This document contains no calculations or measurements, only machine-learned estimates of what each named method would give. Some random noise has been added.

Density functional theory with estimated r2SCAN puts the dopant segregation energy (best interface site relative to the semiconductor interior, negative if the interface is preferred) for Au at an interstitial site at the plane of contact between ErSi and SiGe(001) (remark: an idealized interface) at -4.0 eV.
Entry for C substituting for Si located at the Si(110)/WGe2 (MoSi2 type) boundary (remark: an idealized interface): estimated r2SCAN segregation energy per dopant atom = -0.5 eV.
Checked the estimated HSE06 pair dissociation energy (energy needed to split the neutral pair into isolated neutral defects) for one vanadium atom in an interstitial position with the O_i defect as its nearest neighbour in BAs (F-43m) and got 1.1 eV.
If you need the pair binding energy for bulk 2H-WS2 containing one Br atom in place of a host S atom and the Nb-on-W substitution as nearest neighbours (remark: all defects neutral), estimated HSE06 gives 1.8 eV.
In estimated r2SCAN, the relaxed interfacial work of separation associated with the Bi(0001)/VC(001) (rock salt structure) boundary decorated with 1.33 ML of Cl (remark: not checked against measurements) is about 0.3 J/m2.
We consider one Na atom in an interstitial position adjacent to the Zn_i defect in In2O3, for which the estimated HSE06 pair binding strength (energy by which the neutral pair lies below its separate neutral constituents) is about 0.1 eV.
Modelling Cu on a host lattice site and a single F interstitial on neighbouring sites in germanium with estimated HSE06, one finds that the association energy (energy released on pairing, with all species neutral) is 0.9 eV.
When the Zr_i defect where TiNi2Ga meets Si(111) (remark: an idealized interface) is treated with estimated r2SCAN, the bulk-to-interface transfer energy (dopant energy at the best interface site minus that in the semiconductor) is -1.8 eV.
With the estimated r2SCAN functional, the work of adhesion (energy per area to part the interface into relaxed surfaces, leaving the impurity where the energy is lower) for the CuZn(110)/Ni2B(101) (CuAl2 structure) boundary decorated with S impurities at 8.4e14 cm⁻² (remark: not checked against measurements) works out to 0.97 J/m².
The table lists the estimated HSE06 defect-defect binding energy for a single Ca atom replacing Ge in the first coordination shell of one O atom in place of a host Ge atom in SiGe (remark: all defects neutral) as 3.0 eV.
The estimated r2SCAN value of the energy of segregation (dopant at the optimal interface site minus dopant in the semiconductor) for the W_i defect at the Si(001) face beneath a layer of Ti2Pd3 (remark: an idealized interface) is -2.13 eV.
